At the ML-HSE06 + SOC level, a Ga0.875In0.125Sb/Al0.75In0.25Sb heterostructure on a (001) InAs substrate (remark: this method failed a lab check) shows a valence band step from the second layer to the first layer of 0.30 eV.

At the ML-r2SCAN level, SiBOH glass (atomic ratio Si:B:O:H = 22:15:13:50, 2.604 g/cm3) (remark: a learned potential made the glass) shows an εs of 9.6.

According to ML-r2SCAN, Y4Ge3S12 (#161) (remark: without LO-TO splitting) has a highest Γ-point phonon frequency of 414 cm⁻¹.

According to ML-r2SCAN+rVV10 with HSE06 band edges, a film of tetragonal FePt(100) on hexagonal CaAgAs(10-10) (remark: this method failed a lab check) has a Schottky barrier to the conduction band of 0.06 eV.

At the ML-HSE06 level, TiSi2N4 (#61) shows a predicted E_gap of 2.65 eV.

At the ML model of a dielectric-dependent hybrid + SOC level, β-In0.25Ga1.75O3/β-Al1.5Ga0.5O3 on β-AlIn0.25Ga0.75O3(010) (remark: this method failed a lab check) shows a conduction band step from the first layer to the second layer of 1.76 eV.

According to ML-r2SCAN, MnRh5Zn6 (#71) has a bulk modulus K of 177 GPa.

At the ML-r2SCAN level, a neutral O vacancy defect (v_O) in Mg3Sc4O8 (#166) (at the O-rich extreme) shows a defect formation energy of 6.66 eV.